Formula	Space group	Theory	Result
PrPd2Ga3	P6/mmm	ML-DFT-r2SCAN	K 115 GPa
C7H9Br3O2	P2_1	ML-r²SCAN + spin-orbit coupling	valence-band spin splitting Δv 5.3 meV
Ta4ReS3	P63/mmc	ML-DFT-r2SCAN	fraction of incident sunlight absorbed by an opaque specimen 44 %
Sr5AuIn4	P4/mmm	ML-DFT-r2SCAN	reflectivity at 650 nm 65 %